Properties predicted by machine learning for possibly hypothetical materials:

When non-crystalline Fe63W7B30 (at.%) is calculated with ML-DFT (r2SCAN) (remark: a learned potential made the glass), the formation energy is 0.02 eV/atom.
We ran ML-r2SCAN+rVV10 on amorphous Si94P6 oxynitride with 6% N (remark: a learned potential made the glass) and found that its formation energy is -2.79 eV/atom.
We ran ML-r2SCAN+rVV10 on La2O3–BaO–HfO2 glass (49.3 mol% La2O3, 26.9 mol% BaO, 23.9 mol% HfO2) (remark: a learned potential made the glass) and found that its formation energy is -3.59 eV/atom.
When BaO–ZrO2 glass (66 mol% BaO, 34 mol% ZrO2) is calculated with ML-r2SCAN+rVV10 (remark: a learned potential made the glass), the formation energy is -3.30 eV/atom.